Neural-network predictions (not first-principles results).

[ML-r²SCAN] Ir2CoAl (space group I4/mmm, no. 139): reflectance at a wavelength of 650 nm = 52.1 %
[ML-DD-RSH-CAM] TeO2 (space group P63/mmc, no. 194), O-on-Te antisite (remark: further charges may be stable): E_CBM - E(0/-1) = 2.32 eV